Estimates for ideal, clean interfaces

R-3m CuGaO2(01-12) on I-42d CdSnP2(100) by estimated r²SCAN+rVV10 → interfacial work of separation 0.67 J m-2
Pt₂Ge(101̄0) (P6̄2m) deposited on TaMoN(001) (P4/nmm) by estimated r²SCAN+rVV10 → interfacial work of separation 2.08 J m-2
Hf₃Ge₂(110) (P4/mbm) deposited on RuTe₂(110) (Pa3̄) by estimated r²SCAN+rVV10 (remark: this method failed a lab check: work of separation) → interfacial work of separation 2.97 J m-2
ZrPtGe(100) (Pnma) deposited on LaAlO₃(110) (Pm3̄m) by estimated r²SCAN+rVV10 (remark: this method failed a lab check: work of separation) → interfacial work of separation 2.29 J m-2
Pm-3m LiTl(100) on Pm-3m NbO(100) by estimated r²SCAN+rVV10 → interfacial work of separation 1.84 J m-2
MgSiAs₂(001) (I4̄2d) deposited on BiSe₂(100) (C2/m) by estimated r²SCAN+rVV10 → interfacial work of separation 1.25 J m-2
HfO₂(100) (Pca2₁) deposited on BeSe(100) (F4̄3m) by estimated r²SCAN+rVV10 → interfacial work of separation 1.94 J m-2
I4/mcm Co2B(101) on I4/mcm CuAl2(101) by estimated r²SCAN+rVV10 → interfacial work of separation 3.95 J m-2
Im-3m Li(100) on Fm-3m Pt(110) by estimated r²SCAN+rVV10 → interfacial work of separation 4.08 J m-2
CaSnO₃(100) (Pnma) deposited on SrNb₂O₆(010) (P2₁/c) by estimated r²SCAN+rVV10 → interfacial work of separation 2.13 J m-2
Hf₂Si(101) (I4/mcm) deposited on MgF₂(100) (P4₂/mnm) by estimated r²SCAN+rVV10 (remark: this method failed a lab check: work of separation) → interfacial work of separation 0.72 J m-2
film of Pt₃Sn(111) on SnO(001) (litharge type) by estimated r²SCAN+rVV10 (remark: this method failed a lab check: a work of adhesion's change between two substrates) → interfacial work of separation 1.5 J m-2
Nb(110) (Im3̄m) deposited on PbTiO₃(110) (Pm3̄m) by estimated r²SCAN+rVV10 (remark: this method failed a lab check: work of separation) → interfacial work of separation 3.03 J m-2
BaMoO₃(110) (Pm3̄m) deposited on TaIrTe₄(001) (Pmn2₁) by estimated r²SCAN+rVV10 → interfacial work of separation 0.42 J m-2
NbB(010) (Cmcm) deposited on GeO₂(100) (P4₂/mnm) by estimated r²SCAN+rVV10 (remark: this method failed a lab check: work of separation) → interfacial work of separation 3.55 J m-2
Cu₃Al(100) (Pmmn) deposited on V₃Si(110) (Pm3̄n) by estimated r²SCAN+rVV10 → interfacial work of separation 3.86 J m-2